Surrogate-model predictions

crystal	space group	system	method	remark	result
bixbyite Y2O3	-	B-on-Y substitution directly beside an interstitial C atom	ML-predicted HSE06	shallow levels aren't counted	ε(+2/0) − E_V 3.11 eV
InGaZnO4	P2/m	F on O's site next to Ge on Zn's site, an ordered alloy	surrogate HSE06	shallow levels aren't counted	+3/+1 charge-state transition energy above the VBM 2.76 eV
α-Al2O3	-	Sb_Al-Sc_Al pair	ML-predicted HSE06	shallow levels aren't counted	E(0/-2) − E_VBM 6.74 eV
zinc-blende ZnSe	-	C on Se's site next to Li on Zn's site	ML-predicted HSE06	shallow levels aren't counted	E(-1/-2) − E_VBM 1.2 eV
rutile SnO2	-	Si_Sn substitutional defect next to Si substituting for Sn	estimated HSE06	shallow levels aren't counted	+1/0 level, VBM-referenced 0.91 eV
α-SnO	P4/nmm	F interstitial adjacent to a single Hf atom replacing Sn	ML-estimated HSE06	shallow levels aren't counted	transition level above valence band (0/-1) 0.2 eV
monoclinic HfO2	-	strontium on the hafnium site paired with a potassium interstitial	surrogate HSE06	shallow levels aren't counted	thermodynamic +1/-1 level above the valence band 1.06 eV
hafnon, HfSiO4	-	Ba_Si-Be_Hf pair	ML-predicted HSE06	shallow levels aren't counted	position of the +2/+1 level above the VBM 0.59 eV
4H-SiC	P63mc	vacancy of C next to interstitial vanadium (V, which isn't a vacancy)	ML-DFT-HSE06	shallow levels aren't counted	transition level ε(−/0) measured from the VBM 2.51 eV
β-Si3N4	P63/m	O_i defect and the Cd-on-Si substitution side by side	estimated HSE06	shallow levels aren't counted	transition level for 0/-1 relative to the VBM 0.98 eV
fluorite CeO2	-	nearest-neighbour pair of Hf occupying one Ce site and the Ga-on-O substitution	ML-predicted HSE06	shallow levels aren't counted	+1/0 thermodynamic level (from VBM) 2.44 eV
Hf0.5Zr0.5O2 in hafnia's polar orthorhombic form, with Hf and Zr in alternate (001) planes	-	O interstitial and the Na_i defect on neighbouring sites	estimated HSE06	shallow levels aren't counted	transition level above valence band (+1/-1) 2.05 eV
cubic In2O3	-	La on the In sublattice next to the Ga-on-O substitution	ML-HSE06	shallow levels aren't counted	thermodynamic +3/+1 level above the valence band 1.98 eV
zinc-blende SiGe	-	nearest-neighbour configuration of substitutional B on the Ge site and interstitial N, an ordered alloy	ML-estimated HSE06	shallow levels aren't counted	transition level above valence band (-1/-2) 1.03 eV
CaF2	Fm-3m	Si at a site normally held by F paired with the F vacancy at nearest-neighbour distance	ML-HSE06	shallow levels aren't counted	0/-1 ionization level above the VBM 6.05 eV
wurtzite GaN	P63mc	V_N-Be_i complex	ML-estimated HSE06	shallow levels aren't counted	+3/+1 level, VBM-referenced 1.56 eV
zinc-blende GaAs	-	substitutional Sn on the Ga sublattice beside substitutional As on the Ga sublattice	ML-HSE06	shallow levels aren't counted	+3/+2 ionization level above the VBM 0.16 eV
zinc-blende InP	F-43m	Hf on In's site next to interstitial vanadium (V, which isn't a vacancy)	estimated DFT-HSE06	shallow levels aren't counted	E(+3/+2) - E_VBM 0.35 eV
α-quartz SiO2	-	Na_i interstitial beside an extra, interstitial C atom	ML-HSE06	shallow levels aren't counted	thermodynamic charge transition level (0/-1) from the valence band 4.47 eV
monoclinic ZrO2	-	nearest-neighbor pair of a H_i interstitial and tungsten on the zirconium site	estimated HSE06	shallow levels aren't counted	transition level above valence band (+2/+1) 3.25 eV
bixbyite Sc2O3	-	1NN complex of substitutional Be on the Sc site with the O vacancy	estimated HSE06	shallow levels aren't counted	+2/+1 thermodynamic level (from VBM) 0.67 eV
wurtzite BeO	-	Be vacancy and substitutional Re on the Be site side by side	ML-estimated HSE06	shallow levels aren't counted	thermodynamic charge transition level (+1/0) from the valence band 2.83 eV
diamond cubic Si	Fd-3m	interstitial Cl next to interstitial vanadium (V, which isn't a vacancy)	ML-predicted hybrid DFT (HSE06)	shallow levels aren't counted	(+/2+) CTL above the VBM 0.43 eV
diamond	-	nearest-neighbor pair of Si on the C site and an I atom occupying a C site	estimated HSE06	shallow levels aren't counted	E(+3/+2) − E_VBM 1.37 eV